A fitted model's guesses for real and hypothetical materials (not simulated directly):

Q: What does ML-r2SCAN+rVV10 with HSE06 band edges give for P4/mmm TiAlN2(001) [rock salt (100)] on R-3c Ga2O3(01-12) (remark: this method failed a lab check)?
A: The Schottky barrier Φ$_{n}$ is 0.38 eV.

Task: estimate the ML-r2SCAN result for SnNb5Se8 in C2/m.
Answer: α$_{V}$/3 at 300 K 12.8 ×10⁻⁶ K⁻¹

Q: What does ML-r2SCAN+rVV10 give for a (201)-oriented surface of Zn$_{5}$TeSe$_{4}$ in Pmmn?
A: The VBM depth below vacuum is 5.74 eV.

Task: estimate the ML-r2SCAN+rVV10 result for Ac$_{5}$Te$_{7}$ in C2/m.
Answer: shear modulus of elasticity 20.1 GPa

Q: What does ML-r2SCAN give for ScZr$_{6}$Be in Amm2?
A: The plasma frequency ω$_{p}$ is 2.46 eV.

Q: What does ML-r2SCAN+rVV10 give for Ca(001) on top of AlN(11$\bar{2}$0) (remark: this method failed a lab check)?
A: The separation work is 1.31 J m⁻².

Q: What does ML-r2SCAN with HSE06's shift give for a-Ta$_{0.6}$Si$_{0.2}$Nb$_{0.2}$O$_{1.6}$N$_{0.533}$ (remark: a learned potential made the glass; this method failed a lab check)?
A: The estimated Tauc gap energy E$_{T}$ is 3.55 eV.

Q: What does ML-r2SCAN+U give for Mn$_{24}$Hg$_{4}$Se$_{39}$O$_{13}$ in I$\bar{4}$?
A: The bulk modulus K is 39.1 GPa.